Machine-learning estimates, not calculations

cubic ScPt3(100)/hexagonal ScB2(0001); ML-estimated r²SCAN+rVV10; work of separation 5.42 J m-2
oP10-CrB4(100)/rhombohedral YOF(0001); ML-estimated r²SCAN+rVV10 (remark: this method failed a lab check: work of separation); work of separation 1.15 J m-2
rhombohedral NiS(11-20)/hexagonal AcCl3(10-10); ML-estimated r²SCAN+rVV10 (remark: this method failed a lab check: work of separation); work of separation 0.29 J m-2
Im-3m Mo(110) on P2/c YTaO4(001); ML-estimated r²SCAN+rVV10 (remark: this method failed a lab check: work of separation); work of separation 1.83 J m-2